Estimated by a model fitted to DFT

Formula, Space group, Case, Method, Remark, Result
ferroelectric orthorhombic HfO2, -, (Li_{Hf} + V_{Hf}) complex, ML-predicted HSE06, -, binding energy (positive if they attract) (Li_Hf(-3) + v_Hf(-2) → Li_Hf–v_Hf(-5)) 0.02 eV
GaN, -, (Mn_{Ga} + P_{N}) complex, estimated HSE06, -, binding energy (positive if they attract) (between neutral defects) 0.64 eV
corundum (Al2O3), -, (S_{O} + O_{i}) complex, surrogate HSE06, -, binding energy (positive if they attract) (S_O(+3) + O_i(+1) → S_O–O_i(+4)) 2.24 eV
quartz (SiO2), "P3221, No. 154", (As_{O} + Sc_{Si}) complex, ML-predicted HSE06, -, binding energy (positive if they attract) (As_O(-1) + Sc_Si(-1) → As_O–Sc_Si(-2)) -0.89 eV
4H-SiC, -, (F_{C} + C_{i}) complex, ML-estimated HSE06, -, binding energy (positive if they attract) (F_C(+1) + C_i(-1) → F_C–C_i(0)) 4.67 eV
TaLiO3, "R3c, No. 161", "interstitial Zr diffusion, rhombohedral, q = +4", surrogate HSE06, -, migration barrier 3.33 eV
BAs, "F-43m, No. 216", "interstitial Zr diffusion, zinc-blende, q = +1", surrogate r2SCAN, -, migration barrier 2.99 eV
bixbyite In2O3, "Ia-3, No. 206", (Sn_{In} + Te_{O}) complex, ML-predicted HSE06, -, binding energy (positive if they attract) (Sn_In(+1) + Te_O(+6) → Sn_In–Te_O(+7)) -1.84 eV
2H-WS2, P63/mmc, Y on W's site next to interstitial F, surrogate HSE06, shallow levels aren't counted, transition level below conduction band (-2/-3) 0.24 eV
α-quartz GeO2, -, (Li_{Ge} + Na_{i}) complex, ML-predicted HSE06, -, binding energy (positive if they attract) (Li_Ge(-1) + Na_i(+1) → Li_Ge–Na_i(0)) 1.93 eV
β-Ga2O3, -, (C_{Ga} + Mo_{Ga}) complex, estimated HSE06, shallow levels aren't counted, transition level below conduction band (+3/+2) 2.26 eV
HfSiO4, "I41/amd, No. 141", "interstitial Fe diffusion, zircon-type, q = +1", ML-HSE06, -, migration barrier 0.52 eV
ZnO, -, (V_{O} + C_{i}) complex, estimated HSE06, -, binding energy (positive if they attract) (Fermi level at the conduction band's bottom) 1.08 eV
beta-Si3N4, -, (H_{i} + N_{i}) complex, ML-estimated HSE06, -, binding energy (positive if they attract) (H_i(-1) + N_i(-1) → H_i–N_i(-2)) 2.17 eV
ordered Hf0.5Zr0.5O2, "Pc, No. 7", "(Re_{Zr} + Be_{i}) complex, ordered alloy phase", ML-estimated HSE06, shallow levels aren't counted, transition level above valence band (+2/+1) 3.81 eV
2H-WSe2, -, (F_{Se} + O_{Se}) complex, ML-predicted HSE06, -, binding energy (positive if they attract) (F_Se(-1) + O_Se(0) → F_Se–O_Se(-1)) 0.37 eV
monoclinic ZrO2, "P21/c, No. 14", (Sr_{Zr} + V_{Zr}) complex, ML-predicted HSE06, -, binding energy (positive if they attract) (between neutral defects) 1.67 eV
C, "Fd-3m, No. 227", "diffusion of the Zn_{C}-V_{C} complex, diamond-cubic, q = 0", ML-estimated r2SCAN, -, migration barrier 8.3 eV
C-type Y2O3, -, (C_{O} + Zr_{Y}) complex, surrogate HSE06, shallow levels aren't counted, transition level above valence band (+2/+1) 2.83 eV
InP, -, (Fe_{In} + Ga_{In}) complex, ML-estimated HSE06, -, binding energy (positive if they attract) (Fe_In(0) + Ga_In(0) → Fe_In–Ga_In(0)) -0.02 eV
ceria (CeO2), Fm-3m, Be on Ce's site next to Si on Ce's site, ML-estimated HSE06, shallow levels aren't counted, transition level above valence band (+1/0) 0.93 eV
CaF2, "Fm-3m, No. 225", "interstitial Ta diffusion, fluorite-type, q = +5", surrogate r2SCAN, -, migration barrier 3.34 eV
diamond cubic Si, Fd-3m, Te on Si's site next to interstitial Cr, estimated HSE06, -, binding energy (positive if they attract) (between neutral defects) 0.75 eV
rutile SnO2, P42/mnm, Al on Sn's site next to Cu on Sn's site, ML-predicted HSE06, -, binding energy (positive if they attract) (Al_Sn(0) + Cu_Sn(0) → Al_Sn–Cu_Sn(0)) 1.01 eV